Q: What does ML-r2SCAN give for InGa2As3 (#36)?
A: The specific heat capacity at constant volume cV (T = 298 K) is 0.294 J/g·K.

Task: estimate the ML-r2SCAN+U+rVV10 result for iron(III) oxybromide (#24).
Answer: specific heat capacity at constant volume cV (T = 298 K) 0.423 J/g·K

Task: estimate the ML-r2SCAN result for Ir8Si (Cmmm).
Answer: specific heat capacity at constant volume cV (T = 298 K) 0.139 J/g·K

Q: What does ML-r2SCAN give for HoMn2IrO4 (#111)?
A: The specific heat capacity at constant volume cV (T = 298 K) is 0.306 J/g·K.

Task: estimate the ML-r2SCAN result for Li(C2H5O2Br)(BrO3) (#9).
Answer: specific heat capacity at constant volume cV (T = 298 K) 0.701 J/g·K

Task: estimate the ML-r2SCAN result for LiZrSe2 (P-3m1).
Answer: specific heat capacity at constant volume cV (T = 298 K) 0.370 J/g·K

Task: estimate the ML-r2SCAN result for Ti2RhAu (#123).
Answer: specific heat capacity at constant volume cV (T = 298 K) 0.237 J/g·K

Task: estimate the ML-r2SCAN result for niobia (#63).
Answer: specific heat capacity at constant volume cV (T = 298 K) 0.490 J/g·K